Machine-learning estimates, not calculations

1. cubic HfN (100)/hexagonal NbSi2 (10-10) junction: estimated r2SCAN+rVV10 work of separation 2.72 J/m²